Task: estimate the ML-DFT-r2SCAN result for BiLiSiS₄ (space group P4/nnc, #126).
Answer: shear modulus 16.1 GPa

Task: estimate the ML-DFT-r2SCAN result for W₂Ta₂Sc₃FrO₁₆ (space group P2/c, #13).
Answer: shear modulus 47.0 GPa

Q: What does ML-DFT-r2SCAN give for Ta4MoSb4 (space group I4/m)?
A: The shear modulus is 56 GPa.

Task: estimate the ML-r²SCAN+rVV10 result for ZnAgTlGeS₄ (space group I4̄, #82).
Answer: shear modulus 15.7 GPa

Task: estimate the ML-r²SCAN+rVV10 result for PbCa₃S₄ (space group I4̄m2, #119).
Answer: shear modulus 36.2 GPa

Q: What does ML-DFT-r2SCAN give for AgBiO(AsO4) (space group C2/c)?
A: The shear modulus is 27.0 GPa.

Task: estimate the ML-r²SCAN+U result for VInSbO₆ (space group C2/c, #15).
Answer: shear modulus 79 GPa

Q: What does ML-DFT-r2SCAN give for RuHfSr₂O₆ (space group Fm3̄m, #225)?
A: The shear modulus is 90 GPa.

Q: What does ML-r²SCAN+rVV10 give for AlTaSi (space group Fdd2, #43)?
A: The shear modulus is 115 GPa.

Q: What does ML-r²SCAN+U give for SrMnPuO6 (space group P-31c)?
A: The shear modulus is 44.4 GPa.

Task: estimate the ML-DFT-r2SCAN result for Cu₆Zn₄Al₅MnSr (space group Pmma, #51).
Answer: shear modulus 54 GPa

Q: What does ML-DFT-r2SCAN give for Bi₉Pt₂Y₃ (space group Immm, #71)?
A: The shear modulus is 14.8 GPa.

Q: What does ML-DFT-r2SCAN give for In₂Y (space group P6/mmm, #191)?
A: The shear modulus is 33.1 GPa.

Task: estimate the ML-DFT-r2SCAN result for Y8Mg3Ga3Ru2 (space group P4/mmm).
Answer: shear modulus 36.8 GPa

Task: estimate the ML-r²SCAN+rVV10 result for Sc₆SbTe₃S₂ (space group C2/m, #12).
Answer: shear modulus 47.2 GPa

Task: estimate the ML-DFT-r2SCAN result for SrLu₂ (space group P6/mmm, #191).
Answer: shear modulus 19.5 GPa

Q: What does ML-DFT-r2SCAN give for Nb₃GdO₉ (space group P2₁/m, #11)?
A: The shear modulus is 71 GPa.

Q: What does ML-DFT-r2SCAN give for Ga₃NiPd₂Hf₃ (space group P6̄, #174)?
A: The shear modulus is 74 GPa.

Task: estimate the ML-r²SCAN+rVV10 result for NOBF₄ (space group Pnma, #62).
Answer: shear modulus 10.7 GPa

Task: estimate the ML-r²SCAN+U result for MnCuKCl₅ (space group C2/c, #15).
Answer: shear modulus 9.2 GPa

Task: estimate the ML-DFT-r2SCAN result for Zr₄C₂SbS (space group P6̄m2, #187).
Answer: shear modulus 88 GPa

Q: What does ML-DFT-r2SCAN give for IrPtNiHf (space group I4̄m2, #119)?
A: The shear modulus is 108 GPa.

Q: What does ML-r²SCAN+rVV10 give for Mo₃Li₂Te₃O₁₆ (space group P1̄, #2)?
A: The shear modulus is 31.7 GPa.

Q: What does ML-DFT-r2SCAN give for Ga2GeO4 (space group Ama2)?
A: The shear modulus is 26.5 GPa.

Task: estimate the ML-DFT-r2SCAN result for InHf₄C₂Sb (space group P6̄m2, #187).
Answer: shear modulus 85 GPa

Task: estimate the ML-r²SCAN+D4 result for AlAuS₂ (space group I4̄2d, #122).
Answer: shear modulus 21.3 GPa

Q: What does ML-DFT-r2SCAN give for Mn3CoRh2As3 (space group Amm2)?
A: The shear modulus is 57 GPa.

Task: estimate the ML-DFT-r2SCAN result for Ti2Zn6In3 (space group P-62m).
Answer: shear modulus 36.0 GPa

Q: What does ML-DFT-r2SCAN give for SeGaB (space group Imma, #74)?
A: The shear modulus is 40.8 GPa.

Q: What does ML-r²SCAN+rVV10 give for Ge11H12N2O (space group P21)?
A: The shear modulus is 10.6 GPa.

Q: What does ML-DFT-r2SCAN give for NiGa₃Nb₄LiRb₅O₁₈ (space group C2/c, #15)?
A: The shear modulus is 47.7 GPa.

Task: estimate the ML-DFT-r2SCAN result for Eu₂AsCl (space group R3̄m, #166).
Answer: shear modulus 24.4 GPa